| Crystal | Space group | Theory | E$_{g}$ (r2SCAN+SOC) [eV] |
|---|---|---|---|
| BaNiSn3SO4 | R3m | ML-r2SCAN + SOC | 1.00 |
| monoclinic RbGeSbTe$_{3}$ | No. 11 | ML-r2SCAN + SOC | 0.69 |
| orthorhombic AlBa$_{2}$SbTe$_{5}$ | No. 36 | ML-r2SCAN + SOC | 1.09 |
| monoclinic C$_{4}$H$_{6}$N$_{6}$O | No. 9 | ML-r2SCAN + SOC | 4.35 |
| hexagonal Al$_{6}$GeTe$_{10}$ | No. 194 | ML-r2SCAN + SOC | 1.18 |
| Cs2Se | Fdd2 | ML-r2SCAN + SOC | 2.28 |
| monoclinic C$_{7}$H$_{11}$CuI$_{2}$N$_{2}$ | No. 12 | ML-r2SCAN + SOC | 1.58 |
| monoclinic C$_{5}$H$_{4}$O$_{2}$Se$_{3}$ | No. 14 | ML-r2SCAN + SOC | 1.84 |
| BaYCuO3 | Cmcm | ML-r2SCAN + SOC | 2.75 |
| Ca2ScPaO6 | P21/m, #11 | ML-r2SCAN + SOC | 3.25 |
| triclinic C$_{8}$H$_{10}$Cl$_{4}$O$_{4}$ | No. 2 | ML-r2SCAN + SOC | 4.48 |
| monoclinic Y$_{2}$NiTiO$_{6}$ (yttrium nickel titanium oxide) | No. 14 | ML-r2SCAN + SOC | 2.69 |
| monoclinic C$_{10}$H$_{11}$NbO$_{3}$ | No. 11 | ML-r2SCAN + SOC | 2.75 |
| Sr3CaTe4 | Cmmm | ML-r2SCAN + SOC | 1.81 |
| monoclinic AlLiSSe | No. 9 | ML-r2SCAN + SOC | 3.77 |
| Ba3Ca2As2O8 | Pnma | ML-r2SCAN + SOC | 3.55 |